Formula & Symmetry & Method & Surface energy [J/m²] \\
\hline
CuAl$_3$Sb$_2$Te$_2$(201) & Pmc2$_1$ & ML-DFT (r2SCAN) & 0.48 \\
K$_3$NaScSe$_3$S(001) & C2 & ML-r²SCAN+rVV10 & 0.30 \\
(10-10) TmCu3I6 surface & P-31m & ML-r²SCAN+rVV10 & 0.18 \\
ScGe$_3$(010) & Cmcm & ML-DFT (r2SCAN) & 1.12 \\
Ba$_3$SiF$_{10}$(010) & Cmcm & ML-DFT (r2SCAN) & 0.34 \\
RbZnSb(11$\bar{2}$4) & P6$_3$/mmc & ML-DFT (r2SCAN) & 0.39 \\
Cr$_3$Si$_4$(110) & I4/mmm & ML-DFT (r2SCAN) & 1.92 \\
CuSc$_6$N$_4$(116) & I4/mmm & ML-DFT (r2SCAN) & 1.40 \\